{"compound": "monoclinic PtTl₂K₂O₆", "space_group": "#12", "method": "ML-r2SCAN shifted to the HSE06 gap", "ideal solar cell efficiency for a 0.5 μm thick absorber with direct absorption only [%]": 4.8}
{"compound": "cubic SnSr₃H₂", "space_group": "#217", "method": "ML-r2SCAN+rVV10 shifted to the HSE06 gap", "ideal solar cell efficiency for a 0.5 μm thick absorber with direct absorption only [%]": 20.3}
{"compound": "trigonal BiLi₃F₆", "space_group": "#165", "method": "ML-r2SCAN shifted to the HSE06 gap", "ideal solar cell efficiency for a 0.5 μm thick absorber with direct absorption only [%]": 0.0}
{"compound": "orthorhombic Cu₃Tl₅Zr₅P₂S₁₅", "space_group": "#18", "method": "ML-r2SCAN shifted to the HSE06 gap", "ideal solar cell efficiency for a 0.5 μm thick absorber with direct absorption only [%]": 22.3}